- LaScO3 (lanthanum scandate) in Pnma, orthorhombic: ML-DFT-r2SCAN (remark: without LO-TO splitting) maximum zone-center phonon frequency (no LO-TO splitting) 675 cm-1
- Y-doped Pt at 400 K: ML-DFT-r2SCAN Gibbs free energy of grain boundary segregation -0.78 eV
- KSrAl6GeSe9 in P-3m1, trigonal: ML-r²SCAN+rVV10 shear modulus G 16.5 GPa
- Ba2YPuTi6O15 in Pm: ML-DFT-HSE06 electronic part of the relative permittivity (εel) 5.95